Machine-learning estimates, not calculations

Compound	Symmetry	System	Method	Result
zinc-blende InP	F-43m	vacancy of In next to interstitial Mn	surrogate HSE06	binding energy Eb (isolated defects minus complex) for neutral defects 2.9 eV
wurtzite AlN	P63mc	C on Al's site next to I on N's site	estimated HSE06	binding energy Eb (isolated defects minus complex) for C_Al³⁻ + I_N⁰ ⇌ (C_Al–I_N)³⁻ 4.82 eV
4H-SiC	P6₃mc	molybdenum–boron defect pair (Mo_C–B_Si)	estimated HSE06	binding energy Eb (isolated defects minus complex) for B_Si⁻ + Mo_C⁰ ⇌ (B_Si–Mo_C)⁻ 1.43 eV
rutile TiO₂	-	vacancy–selenium defect pair (V_O–Se_O)	ML-predicted HSE06	binding energy Eb (isolated defects minus complex) for Se_O²⁺ + V_O²⁺ ⇌ (Se_O–V_O)⁴⁺ 0.4 eV
ferroelectric orthorhombic HfO₂	-	titanium–calcium defect pair (Ti_Hf–Ca_Hf)	estimated HSE06	binding energy Eb (isolated defects minus complex) for EF = Ev + Eg/2 0.28 eV
Si	-	hydrogen–rhenium defect pair (Hᵢ–Re_Si)	estimated HSE06	binding energy Eb (isolated defects minus complex) for Re_Si⁺ + Hᵢ⁰ ⇌ (Re_Si–Hᵢ)⁺ 1.65 eV
wurtzite GaN	P63mc	S on N's site next to interstitial C	estimated HSE06	binding energy Eb (isolated defects minus complex) for neutral defects 0.81 eV
ordered Hf₀.₅Zr₀.₅O₂	Pc	hafnium–calcium defect pair (Hfᵢ–Ca_Zr), an ordered alloy	ML-HSE06	binding energy Eb (isolated defects minus complex) for n-type limit, EF = Ec -0.08 eV
ZnGaInO₄	P2/m	magnesium–aluminum defect pair (Mg_Ga–Al_In), an ordered alloy	surrogate HSE06	binding energy Eb (isolated defects minus complex) for neutral defects 0.2 eV
beta-Si3N4	P63/m	B on Si's site next to interstitial Cr	ML-estimated HSE06	binding energy Eb (isolated defects minus complex) for B_Si⁻ + Crᵢ²⁺ ⇌ (B_Si–Crᵢ)⁺ 2.45 eV
alpha-Al₂O₃	R-3c	magnesium–lithium defect pair (Mg_Al–Li_Al)	estimated HSE06	binding energy Eb (isolated defects minus complex) for neutral defects 0.87 eV
α-quartz SiO₂	P3₂21	strontium–arsenic defect pair (Sr_Si–As_Si)	ML-estimated HSE06	binding energy Eb (isolated defects minus complex) for As_Si⁺ + Sr_Si⁺ ⇌ (As_Si–Sr_Si)²⁺ 0.42 eV
tetragonal TiSrO₃	-	vacancy–copper defect pair (V_O–Cu_Ti)	ML-HSE06	binding energy Eb (isolated defects minus complex) for Cu_Ti³⁻ + V_O²⁺ ⇌ (Cu_Ti–V_O)⁻ 0.78 eV
ZnTe	-	nitrogen–carbon defect pair (Nᵢ–C_Te)	ML-estimated HSE06	binding energy Eb (isolated defects minus complex) for C_Te⁰ + Nᵢ⁰ ⇌ (C_Te–Nᵢ)⁰ 1.69 eV
ZrSiO₄	I4₁/amd	lanthanum–indium defect pair (La_Zr–In_Zr)	estimated HSE06	binding energy Eb (isolated defects minus complex) for In_Zr⁻ + La_Zr⁻ ⇌ (In_Zr–La_Zr)²⁻ -0.25 eV
tungstenite (WS₂)	P6₃/mmc	potassium–tantalum defect pair (Kᵢ–Ta_W)	ML-estimated HSE06	binding energy Eb (isolated defects minus complex) for Ta_W⁻ + Kᵢ⁺ ⇌ (Ta_W–Kᵢ)⁰ 0.47 eV
zinc-blende Si₀.₅Ge₀.₅	-	copper–tin defect pair (Cuᵢ–Sn_Ge), an ordered alloy	ML-HSE06	binding energy Eb (isolated defects minus complex) for neutral defects 0.11 eV
CuAu-I ordered In₀.₅Ga₀.₅As	-	silicon–oxygen defect pair (Si_In–O_As), an ordered alloy	surrogate HSE06	binding energy Eb (isolated defects minus complex) for n-type limit, EF = Ec 0.33 eV
cubic In₂O₃	-	copper–carbon defect pair (Cuᵢ–C_O)	ML-estimated HSE06	binding energy Eb (isolated defects minus complex) for EF = Ev + Eg/2 -1.36 eV
cubic Y2O3	Ia-3	Mg on Y's site next to interstitial O	surrogate HSE06	binding energy Eb (isolated defects minus complex) for Mg_Y⁻ + Oᵢ²⁻ ⇌ (Mg_Y–Oᵢ)³⁻ -0.43 eV
GaAs	-	iron–carbon defect pair (Feᵢ–Cᵢ)	surrogate HSE06	binding energy Eb (isolated defects minus complex) for Cᵢ⁰ + Feᵢ⁺ ⇌ (Cᵢ–Feᵢ)⁺ 0.67 eV
GaP	-	nickel–lithium defect pair (Niᵢ–Liᵢ)	ML-estimated HSE06	binding energy Eb (isolated defects minus complex) for Liᵢ⁺ + Niᵢ⁺ ⇌ (Liᵢ–Niᵢ)²⁺ -0.26 eV
molybdenite (MoS₂)	P6₃/mmc	beryllium–lithium defect pair (Beᵢ–Li_Mo)	ML-HSE06	binding energy Eb (isolated defects minus complex) for Li_Mo²⁻ + Beᵢ²⁺ ⇌ (Li_Mo–Beᵢ)⁰ 2.68 eV
GaSb	-	molybdenum–hafnium defect pair (Mo_Ga–Hf_Ga)	ML-estimated HSE06	binding energy Eb (isolated defects minus complex) for Hf_Ga⁺ + Mo_Ga⁺ ⇌ (Hf_Ga–Mo_Ga)²⁺ -0.1 eV
baddeleyite (ZrO₂)	-	silicon–barium defect pair (Si_Zr–Ba_Zr)	ML-predicted HSE06	binding energy Eb (isolated defects minus complex) for Ba_Zr²⁻ + Si_Zr⁰ ⇌ (Ba_Zr–Si_Zr)²⁻ 1.19 eV
cubic BAs	-	chlorine–vacancy defect pair (Clᵢ–V_B)	estimated HSE06	binding energy Eb (isolated defects minus complex) for V_B⁻ + Clᵢ⁻ ⇌ (V_B–Clᵢ)²⁻ 2.51 eV
h-BN	P63/mmc	Al on B's site next to Na on B's site	estimated HSE06	binding energy Eb (isolated defects minus complex) for neutral defects 1.15 eV
Ge	-	nickel–tellurium defect pair (Niᵢ–Te_Ge)	ML-predicted HSE06	binding energy Eb (isolated defects minus complex) for n-type limit, EF = Ec -0.01 eV
monoclinic Ga₂O₃	-	potassium–aluminum defect pair (K_Ga–Al_Ga)	ML-estimated HSE06	binding energy Eb (isolated defects minus complex) for Al_Ga⁰ + K_Ga²⁻ ⇌ (Al_Ga–K_Ga)²⁻ 0.11 eV
diamond (C)	-	silicon–gallium defect pair (Si_C–Ga_C)	estimated HSE06	binding energy Eb (isolated defects minus complex) for Ga_C⁻ + Si_C⁰ ⇌ (Ga_C–Si_C)⁻ -2.82 eV
α-quartz GeO2	P3121	Mn on Ge's site next to S on O's site	surrogate HSE06	binding energy Eb (isolated defects minus complex) for Mn_Ge⁺ + S_O²⁺ ⇌ (Mn_Ge–S_O)³⁺ -0.12 eV